# A fitted model's guesses for possibly hypothetical materials (not calculations)

ML-r2SCAN+rVV10 shifted to the HSE06 gap run on C10H15LiO2Br (space group P-1) finished: direct absorption edge (α = 10 μm⁻¹) = 4.4 eV